Surrogate-model predictions

When Al on the Ga site paired with Mo on the Ga site in CuAu-I ordered InGaAs2 (P-4m2) (an ordered alloy) is calculated with ML-HSE06, the neutral complex dissociation energy is 0.01 eV. When Zr on interstitial sites [+2] in CdTe (zinc-blende) is calculated with estimated r2SCAN, the hopping barrier for long-range diffusion is 1.18 eV.